At the ML-r2SCAN meta-GGA level, a stack with a mixed oxide of phosphorus (75%) and scandium (25%) between amorphous SiO<sub>2</sub> and amorphous HfO<sub>2</sub> (remark: a learned potential made the glass; this method failed a lab check; the HfO2 is largely crystalline) shows a ΔV<sub>th</sub> of -0.395 V.
According to ML-r2SCAN meta-GGA, YNbO<sub>4</sub> (yttrium niobate) [Pca2<sub>1</sub>] has a shear modulus μ of 68 GPa.
According to ML-DD-r²SCANH with spin-orbit coupling, BaNb<sub>2</sub>O<sub>6</sub>W [P-62m] has an estimated bandgap of 2.24 eV.
At the ML-r2SCAN meta-GGA level, Ca<sub>6</sub>GeIn<sub>5</sub> [R3m] shows a free-carrier plasma frequency of 2.90 eV.
At the ML-HSE06 with spin-orbit coupling level, Mg<sub>4</sub>Se<sub>3</sub>Te [P-43m] shows an estimated bandgap of 2.98 eV.
At the ML-r2SCAN meta-GGA level, FeN<sub>64</sub>V<sub>63</sub> [Fm-3m] shows a shear modulus μ of 195 GPa.
At the ML-r²SCAN+rVV10 level, a film of cubic BeS(111)B on orthorhombic Pb<sub>3</sub>O<sub>4</sub>(110) (remark: this method failed a lab check) shows a work of interfacial separation of 0.97 J/m2.
According to ML-r²SCAN+rVV10, a film of tetragonal NbP(101) on zircon-type ZrSiO<sub>4</sub>(100) (remark: this method failed a lab check) has a work of interfacial separation of 1.24 J/m2.